About these data: all values are estimated by a machine-learned model of the named method and are neither calculated nor measured. Some random noise has been added.

This section concerns a substitutional S atom at the boundary between Si(111) and a film of NbCr2 (relaxed from COD 1524739) (remark: an idealized interface), whose segregation energy per atom (most stable interface position minus a position inside the semiconductor) in surrogate r2SCAN is about -1.92 eV.
Going by surrogate r2SCAN, the segregation energy (best interface site versus semiconductor bulk, negative values favour pile-up) for an interface between Ta2B and Si(110) containing substitutional C on the Si site (remark: an idealized interface) should be -0.6 eV.
The table lists the surrogate r2SCAN segregation energy (best interface site versus semiconductor bulk, negative values favour pile-up) for Ti at an interstitial site at an interface site in the PdGa (relaxed from COD 8103055)/Si(001) stack (remark: an idealized interface) as -1.55 eV.
The interfacial segregation energy for the HfMo2/Si(110) interface with interstitial C (remark: an idealized interface), according to surrogate r2SCAN, is about -2.6 eV.
Q: What is the surrogate r2SCAN best-site segregation energy (interface minus semiconductor interior) for a single Sn atom replacing Si located at the Si(110)/TiAl2 boundary (remark: an idealized interface)? A: about -0.2 eV.
Within the surrogate r2SCAN approximation, the segregation energy for one C atom in an interstitial position sitting between the Hf film and the SiGe(001) surface (remark: an idealized interface) takes the value about -2.9 eV.
For reference, the surrogate r2SCAN bulk-to-interface segregation energy for NiGe on SiGe(001) with the Te_Si substitutional defect at the interface (remark: an idealized interface) is -2.20 eV.
Surrogate r2SCAN puts the segregation energy (minimum dopant energy over interface sites minus its energy within the semiconductor) for Be substituting for Si where Pb meets Si(110) (remark: an idealized interface) at -1.33 eV.
With the surrogate r2SCAN functional, the segregation energy for one Zn atom in place of a host Ge atom at the buried interface of Ru-covered Ge(111) (remark: an idealized interface) works out to -0.55 eV.
The surrogate r2SCAN data give the minimum segregation energy (interface minus semiconductor interior, at the most favourable site) for the Zn_Si substitutional defect at the interface of NbGe2 on SiGe(110) (remark: an idealized interface) as -0.9 eV.
For the interface segregation energy (lowest-energy interface site minus semiconductor bulk site) for Te on a host lattice site placed at the NbGe2-on-Si(001) interface (remark: an idealized interface), the surrogate r2SCAN value is -2.3 eV.
Surrogate r2SCAN predicts the segregation energy (best interface site versus semiconductor bulk, negative values favour pile-up) for the Cl interstitial at the Si(001) face beneath a layer of ScP (remark: an idealized interface) to be about -4.12 eV.
In the case of an interface between Ni3Ge and Si(111) containing N on a host lattice site (remark: an idealized interface), the minimum segregation energy (interface minus semiconductor interior, at the most favourable site) from surrogate r2SCAN is about -2.0 eV.
Note on Ge on the Si sublattice at an interface site in the TiB2 (AlB2 type)/Si(111) stack (remark: an idealized interface): interface segregation energy (lowest-energy interface site minus semiconductor bulk site) with surrogate r2SCAN is about -0.07 eV.
Note on a single Be atom replacing Si at the junction of TaNi3 and Si(001) (remark: an idealized interface): dopant segregation energy (best interface site relative to the semiconductor interior, negative if the interface is preferred) with surrogate r2SCAN is about -2.2 eV.
